Machine-learning estimates, not calculations

1. c-boron nitride, defect pair of vanadium in an interstitial position and a B vacancy: ML-predicted HSE06 binding energy (positive if they attract) (v_B(0) + vanadium_i(+2) → v_B–vanadium_i(+2)) 5.6 eV
2. diamond, vacancy of C next to interstitial Ni: estimated HSE06 defect-pair binding energy for v_C(-1) + Ni_i(-1) → v_C–Ni_i(-2) 6.01 eV
3. rhombohedral LaAlO3 in R-3c, complex of substitutional hafnium on the lanthanum sublattice and antimony in place of one lanthanum atom: estimated HSE06 complex binding energy with E_F at mid-gap 0.08 eV
4. LiTaO3 in R3c, Pd in interstitial configuration, q = 0, rhombohedral: ML-HSE06 long-range migration barrier 0.8 eV
5. wurtzite BeO, chlorine substituting for oxygen next to tantalum replacing a beryllium atom: ML-predicted HSE06 (remark: shallow levels aren't counted) transition level above valence band (+3/+2) 3.33 eV
6. beta-Ga2O3, Na on Ga's site next to interstitial H: estimated HSE06 neutral binding energy 4.17 eV
7. 4H-SiC in P63mc, Sn at a site normally held by C as a nearest neighbour of one C atom in place of a host Si atom: ML-HSE06 (remark: shallow levels aren't counted) transition level above valence band (+1/0) 0.95 eV
8. wurtzite ZnO, interstitially diffusing Ar [0]: estimated HSE06 migration barrier 0.84 eV
9. alpha-quartz GeO2 in P3121, nearest-neighbour pair of one Cu atom in place of a host Ge atom and the As_O substitutional defect: ML-estimated HSE06 neutral-state association energy 5.28 eV
10. wurtzite GaN, first-neighbour pair formed by the F-on-N substitution and one Hf atom in place of a host Ga atom: ML-predicted HSE06 fixed-charge binding energy for F_N(0) + Hf_Ga(+1) → F_N–Hf_Ga(+1) 0.52 eV
11. α-Al2O3 in R-3c, Mo at a site normally held by Al as a nearest neighbour of the F-on-O substitution: estimated HSE06 (remark: shallow levels aren't counted) E_C − ε(-2/-3) 0.46 eV
12. TiO2 in P42/mnm, F migration by the interstitial mechanism, rutile, charge +1: estimated r2SCAN kinetic barrier to long-range diffusion 1.55 eV
13. c-In2O3, interstitial Fe beside the O vacancy: ML-estimated HSE06 binding energy of the pair in charge state +3 -0.51 eV
14. wurtzite AlN, complex of the Sn-on-Al substitution and a single Ti atom replacing Al at nearest-neighbour separation: ML-HSE06 (remark: shallow levels aren't counted) -1/-2 level, VBM-referenced 5.42 eV
15. monoclinic HfO2, In_Hf-Li_Hf complex: ML-predicted HSE06 charge-neutral pair binding energy 1.01 eV
16. Cu in Fm-3m, vacancy-mediated N diffusion, fcc, on Cu's site, paired with a vacancy of Cu: surrogate r2SCAN long-range migration barrier 1.06 eV
17. SiO2 in P3221, bromine migration by the interstitial mechanism, α-quartz, charge +1: ML-predicted r2SCAN diffusion barrier 0.4 eV
18. Hf0.5Zr0.5O2 in hafnia's polar orthorhombic form, with Hf and Zr in alternate (001) planes, Y substituting for Hf and F at an interstitial site on neighbouring sites: estimated HSE06 (remark: shallow levels aren't counted) ε(+1/0) referenced to the valence band edge 0.69 eV
19. CuAu-I ordered GaInAs<sub>2</sub>, substitutional Y on the In site complexed with vanadium in an interstitial position, atomically ordered alloy: ML-estimated HSE06 (remark: shallow levels aren't counted) trap level E<sub>t</sub> − E<sub>v</sub> (+3/+2) 0 eV
20. hexagonal La2O3, nearest-neighbor pair of a Ti atom occupying a La site and S on the O site: ML-estimated HSE06 binding energy at E_F = mid-gap 0.93 eV
21. monoclinic ZrO2 in P21/c, 1NN complex of Mo substituting for Zr with substitutional Ti on the Zr site: estimated HSE06 reaction energy gain for Mo_Zr(0) + Ti_Zr(-1) → Mo_Zr–Ti_Zr(-1) 0.07 eV
22. bulk 2H-WSe2, Li occupying one W site adjacent to the Br-on-Se substitution: ML-estimated HSE06 binding energy of the pair in charge state -1 1.53 eV
23. zinc-blende GaAs, Te on the As site beside Si replacing a Ga atom: ML-estimated HSE06 (remark: shallow levels aren't counted) E(+2/0) − E_VBM 1.22 eV
24. diamond cubic Si, N on Si's site next to interstitial Co: ML-HSE06 binding energy (positive if they attract) (N_Si(-1) + Co_i(+1) → N_Si–Co_i(0)) 1.57 eV
25. diamond-cubic Ge in Fd-3m, complex of interstitial Be and interstitial H: estimated HSE06 binding energy in the neutral charge state 1.67 eV
26. AlAs in F-43m, interstitial Pd diffusion, zinc-blende, charge +1: surrogate HSE06 hopping barrier for long-range diffusion 0.4 eV
27. beta-Si3N4, pair made of vanadium at an interstitial site and a tin dopant on a silicon site: estimated HSE06 hybrid DFT E_bind (Fermi energy at the valence band edge, isolated defects minus complex) 0.18 eV
28. fluorite CaF2, Se on F's site next to interstitial C: ML-predicted HSE06 association energy for Se_F(-1) + C_i(+1) → Se_F–C_i(0) 1.72 eV
29. MgO in Fm-3m, P on interstitial sites with charge +1, rock-salt: estimated HSE06 long-range migration barrier 1.35 eV
30. bulk 2H-WS2, vanadium diffusing interstitially, charge state +3: ML-DFT-r2SCAN migration barrier 1.28 eV
31. SiGe, ordered as zinc blende (the real alloy is random), Sn on Ge's site next to a vacancy of Si: surrogate HSE06 (remark: shallow levels aren't counted) position of the -1/-2 level above the VBM 0.81 eV
32. orthorhombic Si2N2O, Ge at a site normally held by Si as a nearest neighbour of Mg substituting for Si: estimated HSE06 (remark: shallow levels aren't counted) -2/-4 charge-state transition energy above the VBM 6.18 eV